These calculated values have been blurred a little, so none is exact

We ran approximate HSE06 on the Bi-Bi pair (Bi$_\text{Ge}$–Bi$_\text{Ge}$) in germanium-I and found that its binding energy (positive if they attract) (Fermi level at the valence band's top) is -0.02 eV.
We ran approximate HSE06 on substitutional Sc on the Zr site in monoclinic zirconium dioxide and found that its transition level above valence band (0/-1) is 0.34 eV.
When the Mg-S pair (Mg$_\text{Hf}$–S$_\text{O}$) in monoclinic hafnia (space group P2$_1$/c) is calculated with approximate HSE06, the binding energy (positive if they attract) (Fermi level at mid-gap) is 0.93 eV.
When S migration by the interstitial mechanism in BeO (space group P63mc) (wurtzite, charge +2) is calculated with approximate r²SCAN, the migration barrier (along [1 1 0]) is 0.81 eV.
When the Sn-Na pair (Sn$_\text{Si}$–Na$_\text{i}$) in α-quartz silicon dioxide (space group P3$_2$21) is calculated with approximate HSE06 (remark: the host may rearrange around Sn_Si–Na_i(-1); the host may rearrange around Na_i(-1)), the binding energy (positive if they attract) (Sn_Si(0) + Na_i(-1) → Sn_Si–Na_i(-1)) is 3.91 eV.
We ran approximate r²SCAN on migration of the Sb interstitial in hexagonal lanthana (-1 charge state) and found that its migration barrier (within the (0 0 1) plane) is 0.16 eV.
When the Mg-Y pair (Mg$_\text{Hf}$–Y$_\text{Hf}$) in ordered Hf$_{0.5}$Zr$_{0.5}$O$_2$ (space group Pc) (ordered alloy phase) is calculated with approximate HSE06 (remark: Mg_Hf–Y_Hf can rearrange into a lower defect; the host may rearrange around Mg_Hf(0)), the binding energy (positive if they attract) (between neutral defects) is 1.53 eV.
When the Mg-Si pair (Mg$_\text{Ga}$–Si$_\text{Ga}$) in cubic gallium(III) phosphide is calculated with approximate HSE06, the binding energy (positive if they attract) (between neutral defects) is 2.13 eV.